Machine-learning estimates, not calculations

formula	symmetry	case	theory	result
Si3N4	P63/m	N-site Se with an adjacent N vacancy with charge +2, β-phase	estimated HSE06	activation energy for migration 5.25 eV
ZnTe	-	Se on the Te site paired with a Te vacancy [0], zinc-blende	estimated r2SCAN	rate-limiting migration barrier 2.06 eV
NiSi2	Fm-3m	vacancy-mediated ruthenium diffusion, fluorite-type, on Si's site, paired with a vacancy of Si	ML-predicted r2SCAN	rate-limiting migration barrier 2.05 eV
α-Al2O3	-	Br in interstitial configuration carrying total charge +3	ML-r2SCAN	long-range migration barrier 2.66 eV